The following values are all machine-learning estimates of the named functional's results, rather than calculations or measurements. Some random noise has been added.

[ML-predicted HSE06] The defect binding energy (pair and separate parts all uncharged, positive means bound) for the nearest-neighbour pair of substitutional As on the Ge site and the In_Ge substitutional defect in germanium is about 1.3 eV.
Checked the ML-predicted HSE06 defect-pair binding energy for the first-neighbour pair formed by substitutional Mg on the Ge site and an extra Zn atom between lattice sites in SiGe (F-43m) (remark: all defects neutral) and got 1.9 eV.
The value we adopt for the ML-predicted HSE06 trapping energy (energy released when the neutral cluster binds one more neutral interstitial) of one B atom in an interstitial position trapped by the dopant-decorated vacancy AlV in Si is 6.3 eV.
Modelling the defect in silicon made by adding the Li interstitial to the Bi3V cluster with ML-predicted HSE06, one finds that the interstitial binding energy (relative to the existing neutral cluster and a distant neutral interstitial, positive if bound) is about 0.9 eV.
ML-predicted HSE06 defect-defect binding energy for Ta at an interstitial site next to substitutional Zr on the Ge site in Ge (remark: all defects neutral): about 2.17 eV.
The entry for a vacancy with one N and three Se on neighbouring lattice sites in Si (Fd-3m) records the ML-predicted HSE06 total complex binding energy (summed formation energies of the neutral constituents minus that of the neutral cluster) as 10.71 eV.
Estimated pairing energy (isolated neutral defects minus neutral pair, positive if bound) for a pair of adjacent defects in SiGe (F-43m) comprising an extra Co atom between lattice sites and Mn substituting for Si (ML-predicted HSE06): 1.71 eV.
ML-predicted HSE06 | interstitial Pt and the Pt_i defect on neighbouring sites in Si (Fd-3m) | neutral binding energy (referenced to the two isolated neutral defects, positive if pairing is favoured) | 1.0 eV
The ML-predicted HSE06 prediction for the pair stabilization energy (energy saved by combining two neutral defects into a neutral complex) of the nearest-neighbour pair of a single Pt atom replacing Si and the Ag-on-Ge substitution in SiGe, ordered as zinc blende (the real alloy is random) is 0.3 eV.
Going by ML-predicted HSE06, the total binding energy (energy released on assembling the neutral cluster from isolated neutral defects) for a vacancy decorated with one Bi and two In on adjacent substitutional sites in Si (Fd-3m) should be 5.3 eV.
The value we adopt for the ML-predicted HSE06 cumulative binding energy of the vacancy-dopant cluster AlSb2V in germanium (remark: all defects neutral) is 4.3 eV.
In ML-predicted HSE06, the binding energy (neutral pair relative to its separate neutral parts, positive if bound) associated with F substituting for Ge and W substituting for Ge in adjacent positions in the SiGe lattice is about 1.3 eV.
The entry for Al at an interstitial site added to a vacancy decorated with one Se on adjacent substitutional sites in Ge records the ML-predicted HSE06 capture energy (drop in energy on adding one neutral interstitial to the neutral cluster) as 4.89 eV.
Checked the ML-predicted HSE06 interstitial detachment energy (cost of moving the added interstitial far from the cluster, all species neutral) for a single F interstitial added to the vacancy-dopant cluster Ge3V in Si and got about 2.7 eV.
We consider the Nb interstitial and interstitial Co side by side in Ge, for which the ML-predicted HSE06 neutral-state binding energy is about 1.4 eV.
For reference, the ML-predicted HSE06 total cluster binding energy for the AsP3V complex in Ge (Fd-3m) (remark: all defects neutral) is about 5.7 eV.
